Machine-learning estimates, not calculations

According to ML-predicted HSE06 hybrid DFT, Sc incorporated on the Si sublattice next to Se incorporated on the O sublattice in quartz (silicon(IV) oxide) (P3_221) has a pair binding energy ((Sc_Si-Se_O) (q = 0) from Sc_Si (q = -1) + Se_O (q = +1), > 0 is attractive) of 2.11 eV. At the ML-predicted HSE06 hybrid DFT level, Hf on W's site next to Zr on W's site in 2H-WS2 (P63/mmc) (remark: shallow levels aren't counted) shows a (−/0) defect level above the top of the valence band of 0.13 eV. According to ML-predicted HSE06 hybrid DFT, Br on O's site next to interstitial F in monoclinic HfO2 (P21/c) has a pair binding energy ((Br_O-F_i) (q = +2) from Br_O (q = +2) + F_i (q = 0), > 0 is attractive) of 1.73 eV. According to ML-estimated HSE06 hybrid DFT, substitutional As next to substitutional Mo in carbon (Fd-3m) (remark: shallow levels aren't counted) has a (2+/3+) defect level above the top of the valence band of 0.87 eV. At the surrogate HSE06 hybrid DFT level, N incorporated on the O sublattice next to Y incorporated on the Sc sublattice in cubic scandium sesquioxide (Ia-3) shows a pair binding energy (neutral defects, > 0 is attractive) of 0.04 eV. At the ML-predicted HSE06 hybrid DFT level, B incorporated on the Al sublattice next to Nb incorporated on the Al sublattice in α-aluminum(III) oxide shows a pair binding energy ((B_Al-Nb_Al) (q = -2) from B_Al (q = -1) + Nb_Al (q = -1), > 0 is attractive) of 1.55 eV. At the ML-estimated HSE06 hybrid DFT level, W_i diffusion in zinc-blende gallium monophosphide (6+ charge state) shows a migration barrier of 2.83 eV. According to estimated HSE06 hybrid DFT, Mg on Si's site next to S on C's site in 4H-SiC (P63mc) has a pair binding energy ((Mg_Si-S_C) (q = 0) from Mg_Si (q = -2) + S_C (q = +2), > 0 is attractive) of 2.67 eV.